Learned estimates of DFT results for real and hypothetical materials (not first-principles results).

ML-r²SCAN+rVV10 predicts that cubic TmMg(110) grown on D03 LaMg3(110) has a contact potential of 0.16 eV.
ML-r²SCAN+rVV10 predicts that hexagonal WN(10-10) grown on fcc Ga(100) has a contact potential of 0.81 eV.
ML-r²SCAN+rVV10 predicts that Fm-3m Cu(111) on Pm-3m NdZn(111) has a contact potential of 1.35 eV.
ML-r²SCAN+rVV10 gives α-MoGe2(100) grown on hexagonal Mg(0001), lattice match 3 a contact potential of 1.05 eV.
ML-r²SCAN+rVV10 gives cubic CoSi(110) grown on WC-type MoP(10-11) a contact potential of 0.75 eV.
ML-r²SCAN+rVV10 gives cubic LaS(100) grown on body-centered tetragonal In(001) a contact potential of -2.02 eV.
ML-r²SCAN+rVV10 gives MAX-phase Ti2AlN(0001) grown on kagome CoSn(20-21), lattice match 4 a contact potential of 0.47 eV.
ML-r²SCAN+rVV10 predicts that cubic Co2MnSi(211) grown on body-centered tetragonal In(101) has a contact potential of 0.22 eV.
ML-r²SCAN+rVV10 predicts that I41/amd Sn(110) on Pm-3m NdZn(110) has a contact potential of 1.21 eV.
ML-r²SCAN+rVV10 predicts that tetragonal Hf2Ge(112) grown on cubic FeNi3(111) has a contact potential of -1.18 eV.
ML-r²SCAN+rVV10 predicts that tetragonal Sn(100) grown on hexagonal Cd(10-10) has a contact potential of 0.04 eV.
ML-r²SCAN+rVV10 predicts that cubic LaMg2(110) grown on hexagonal La(0001) has a contact potential of -0.16 eV.
ML-r²SCAN+rVV10 predicts that α2-Ti3Al(0001) grown on bcc W(100), lattice match 4 has a contact potential of -0.03 eV.
ML-r²SCAN+rVV10 predicts that tetragonal Zr2Si(101) grown on trigonal Ta2C(01-11) has a contact potential of -1.24 eV.
ML-r²SCAN+rVV10 gives marcasite-type CuSe2(101) grown on rhombohedral Ge(0001) a contact potential of 0.74 eV.
ML-r²SCAN+rVV10 predicts that bcc Li(111) grown on cubic YB6(111) has a contact potential of -1.34 eV.